Values estimated by a neural network for real and hypothetical materials (not calculations)

With ML-HSE06 with spin–orbit coupling, we obtain for Zn0.4375Cd0.5625Se/Si0.96875Ge0.03125 on Zn0.375Cd0.625Se(001) (remark: this method failed a lab check) a barrier height for electrons going from the first layer to the second layer of -0.30 eV.